ML estimates for possibly hypothetical materials.

O vacancy in Sr3V6O6N8 (P-3) was studied in ML-r2SCAN with HSE06 band edges (remark: further charges may be stable), where its (+/0) thermodynamic transition level above the valence band edge equals 2.06 eV.
A F_S center in orthorhombic Si₄Bi₈Te₅S₁₅ (P2₁2₁2₁, no. 19) was studied in ML-HSE06 (remark: further charges may be stable), where its (+/0) thermodynamic transition level above the valence band edge equals 1.53 eV.
A W_Nb center in orthorhombic CsNbB₂O₆ (Pmn2₁, no. 31) was studied in ML-r2SCAN with HSE06 band edges (remark: further charges may be stable), where its (+/0) thermodynamic transition level above the valence band edge equals 3.96 eV.
Within ML-r2SCAN with HSE06 band edges, F on O's site in HgBiO2Br (Cmcm) (remark: further charges may be stable) is found to have a (+/0) thermodynamic transition level above the valence band edge of 2.39 eV.
Within ML-r2SCAN with HSE06 band edges, a vanadium dopant on a Mg site in orthorhombic MgSeO₄ (Cmcm, no. 63) (remark: further charges may be stable) is found to have a (+/0) thermodynamic transition level above the valence band edge of 3.52 eV.
A F_S center in monoclinic BiIn₃S₄ (Cc, no. 9) was studied in ML-HSE06 (remark: further charges may be stable), where its (+/0) thermodynamic transition level above the valence band edge equals 1.19 eV.
Within ML-DD-RSH-CAM, a S_P center in orthorhombic Al₄AsP₃ (Amm2, no. 38) (remark: further charges may be stable) is found to have a (+/0) thermodynamic transition level above the valence band edge of 2.11 eV.
An Al_Mg center in hexagonal KMgF₃ (P6₃/mmc, no. 194) was studied in ML-HSE06 (remark: further charges may be stable), where its (+/0) thermodynamic transition level above the valence band edge equals 8.39 eV.
Within ML-r2SCAN with HSE06 band edges, a Coᵢ center in trigonal Co₂Al₄O₉ (P-3, no. 147) (remark: further charges may be stable) is found to have a (+/0) thermodynamic transition level above the valence band edge of 3.23 eV.
A V_O center in pyrochlore Hg₂Ru₂O₇ was studied in ML-r2SCAN+rVV10 with HSE06 band edges (remark: further charges may be stable), where its (+/0) thermodynamic transition level above the valence band edge equals 1.17 eV.
Within ML-r2SCAN with HSE06 band edges, a S_O center in trigonal La₂O₂S (P-3m1, no. 164) (remark: further charges may be stable) is found to have a (+/0) thermodynamic transition level above the valence band edge of 0.58 eV.
A Nᵢ center in orthorhombic Ti₂(CN₂)N₂ (Aea2, no. 41) was studied in ML-HSE06 (remark: further charges may be stable), where its (+/0) thermodynamic transition level above the valence band edge equals 1.21 eV.
Within ML-r2SCAN with HSE06 band edges, S on N's site in Y5ScN6 (C2/m) (remark: further charges may be stable) is found to have a (+/0) thermodynamic transition level above the valence band edge of 1.05 eV.
A Cl_O center in orthorhombic Bi₂SiO₅ (Cmc2₁, no. 36) was studied in ML-HSE06 (remark: further charges may be stable), where its (+/0) thermodynamic transition level above the valence band edge equals 3.97 eV.
Within ML-HSE06, Al on Si's site in Na2SiO2(OH)2·4H2O (P-1) (remark: further charges may be stable) is found to have a (+/0) thermodynamic transition level above the valence band edge of 0.98 eV.
Mn on Al's site in Al2AsP (P-4m2) was studied in ML-r2SCAN with HSE06 band edges (remark: further charges may be stable), where its (+/0) thermodynamic transition level above the valence band edge equals 0.33 eV.
O on Mo's site in Mo2OS3 (P3m1) was studied in ML-HSE06 (remark: further charges may be stable), where its (+/0) thermodynamic transition level above the valence band edge equals 0.14 eV.
Within ML-r2SCAN with HSE06 band edges, a Znᵢ center in trigonal ZnS₂O₆Cl₂ (P-3, no. 147) (remark: further charges may be stable) is found to have a (+/0) thermodynamic transition level above the valence band edge of 3.21 eV.
Within ML-HSE06, P on Si's site in Cd3SiO5 (P4/nmm) (remark: further charges may be stable) is found to have a (+/0) thermodynamic transition level above the valence band edge of 2.58 eV.
Within ML-DD-RSH-CAM, a Ni_As center in alpha-AlAsO₄ (remark: further charges may be stable) is found to have a (+/0) thermodynamic transition level above the valence band edge of 2.37 eV.
Ni on Cs's site in CsNiO2 (I-42d) was studied in ML-HSE06 (remark: further charges may be stable), where its (+/0) thermodynamic transition level above the valence band edge equals 1.44 eV.
Within ML-HSE06, a P_Fe center in monoclinic Ba₄Sr₂Fe₃Sb₃O₁₈ (P2₁, no. 4) (remark: further charges may be stable) is found to have a (+/0) thermodynamic transition level above the valence band edge of 2.69 eV.
A S_F center in orthorhombic YF₃ (Pnma, no. 62) was studied in ML-r2SCAN with HSE06 band edges (remark: further charges may be stable), where its (+/0) thermodynamic transition level above the valence band edge equals 3.62 eV.
Within ML-r2SCAN+rVV10 with HSE06 band edges, Si on Al's site in InAlP2 (I-42d) (remark: further charges may be stable) is found to have a (+/0) thermodynamic transition level above the valence band edge of 2.31 eV.
Within ML-DD-RSH-CAM, a V_O center in monoclinic Ga₂ZrO₅ (C2/m, no. 12) (remark: further charges may be stable) is found to have a (+/0) thermodynamic transition level above the valence band edge of 4.77 eV.
A V_N center in triclinic CaWON₂ (P1, no. 1) was studied in ML-HSE06 (remark: further charges may be stable), where its (+/0) thermodynamic transition level above the valence band edge equals 1.60 eV.
Within ML-r2SCAN with HSE06 band edges, interstitial Sc in MgScAlO4 (P21/m) (remark: further charges may be stable) is found to have a (+/0) thermodynamic transition level above the valence band edge of 5.69 eV.
Within ML-r2SCAN with HSE06 band edges, a Hf_Dy center in trigonal Dy₂O₃ (P-3m1, no. 164) (remark: further charges may be stable; 4f levels left out) is found to have a (+/0) thermodynamic transition level above the valence band edge of 5.12 eV.
Within ML-r2SCAN with HSE06 band edges, a Siᵢ center in cubic TiSiO₄ (F-43m, no. 216) (remark: further charges may be stable) is found to have a (+/0) thermodynamic transition level above the valence band edge of 4.57 eV.
Ge vacancy in Bi2Ge2Te5 (P-1) was studied in ML-r2SCAN with HSE06 band edges (remark: further charges may be stable), where its (+/0) thermodynamic transition level above the valence band edge equals 0.08 eV.
A S_P center in orthorhombic CdSn₂HgAs₂P₂ (I2₁2₁2₁, no. 24) was studied in ML-r2SCAN+rVV10 with HSE06 band edges (remark: further charges may be stable), where its (+/0) thermodynamic transition level above the valence band edge equals 0.31 eV.
A Mn_Zn center in monoclinic CaZn₃O₄ (Cm, no. 8) was studied in ML-DD-RSH-CAM (remark: further charges may be stable), where its (+/0) thermodynamic transition level above the valence band edge equals 2.24 eV.